Estimated by a model fitted to DFT

Compound	Method	Remark	Result
P-62m CaAgAs(10-10) on P3221 CaIr2P2(10-10)	ML-r2SCAN+rVV10	-	work of interfacial separation 1.86 J m-2
tetragonal Sn(110)/hexagonal Be(0001) stack	ML-r2SCAN+rVV10	-	work of interfacial separation 1.44 J m-2
A15 Nb$_3$Au(110)/hcp Lu(0001) stack	ML-r2SCAN+rVV10	-	work of interfacial separation 3.66 J m-2
1T-PtTe$_2$(0001)/rhombohedral Th$_3$N$_4$(0001) stack	ML-r2SCAN+rVV10	this method failed a lab check: work of separation	work of interfacial separation 0.74 J m-2
cubic RuAl(100)/bcc K(100) stack	ML-r2SCAN+rVV10	-	work of interfacial separation 1.43 J m-2
Ga(010) deposited on SrO-ended SrTiO$_3$(001) (cubic perovskite type)	ML-r2SCAN+rVV10	this method failed a lab check: a work of adhesion's change between two substrates	work of separation (WoS) 0.67 J m-2
A15 Nb$_3$Te(100)/cubic NaF(100) stack	ML-r2SCAN+rVV10	this method failed a lab check: work of separation	work of interfacial separation 0.62 J m-2
tetragonal CoPt(001)/cubic HfRu(110) stack	ML-r2SCAN+rVV10	-	work of interfacial separation 5.01 J m-2
Ba(110) on NaTaO3(001) (orthorhombic perovskite structure)	ML-r2SCAN+rVV10	this method failed a lab check: a work of adhesion's change between two substrates	work of separation (WoS) 1.22 J m-2
hexagonal Re(0001)/tetragonal LaCuOS(101) stack	ML-r2SCAN+rVV10	this method failed a lab check: work of separation	work of interfacial separation 1.89 J m-2
hexagonal SrAg$_5$(0001)/cubic LaNi$_2$(111) stack	ML-r2SCAN+rVV10	-	work of interfacial separation 1.94 J m-2
δ-UO$_3$(110)/orthorhombic Sr$_2$Nb$_2$O$_7$(010) stack	ML-r2SCAN+rVV10	-	work of interfacial separation 0.8 J m-2
tetragonal Hf$_5$Te$_4$(100)/α-CdP$_2$(110) stack	ML-r2SCAN+rVV10	this method failed a lab check: work of separation	work of interfacial separation 0.65 J m-2
orthorhombic Cu$_3$Sn(100)/cubic MgAg(100) stack	ML-r2SCAN+rVV10	-	work of interfacial separation 1.88 J m-2
Ce(001) deposited on TiO$_2$(100) (rutile structure)	ML-r2SCAN+rVV10	this method failed a lab check: a work of adhesion's change between two substrates	work of separation (WoS) 2.08 J m-2
Nb(110) deposited on N-ended TaN(0001) (tungsten carbide structure)	ML-r2SCAN+rVV10	this method has passed no lab check, and failed one on pairs that react	work of separation (WoS) 6.22 J m-2
P63/mmc PtSb(10-10) on Fm-3m BaO(100)	ML-r2SCAN+rVV10	this method failed a lab check: work of separation	work of interfacial separation 0.47 J m-2
Im-3m Ta(110) on Pnma ScAlO3(100)	ML-r2SCAN+rVV10	this method failed a lab check: work of separation	work of interfacial separation 2.22 J m-2
cubic Ir(100)/tetragonal Zr$_2$Si(211) stack	ML-r2SCAN+rVV10	-	work of interfacial separation 5.95 J m-2
Cmcm TaB(010) on P42/mnm ZnSb2O6(100)	ML-r2SCAN+rVV10	this method failed a lab check: work of separation	work of interfacial separation 4.39 J m-2
cubic YSe(100)/trigonal La$_2$O$_3$(0001) stack	ML-r2SCAN+rVV10	this method failed a lab check: work of separation	work of interfacial separation 0.94 J m-2
Pnma TiB(210) on F-43m InP(110)	ML-r2SCAN+rVV10	this method failed a lab check: work of separation	work of interfacial separation 1.98 J m-2
γ′-Cu$_3$Al(021)/rock-salt KH(100) stack	ML-r2SCAN+rVV10	this method failed a lab check: work of separation	work of interfacial separation 1.08 J m-2
trigonal HfTe$_2$(0001)/fcc Pb(111) stack	ML-r2SCAN+rVV10	-	work of interfacial separation 0.49 J m-2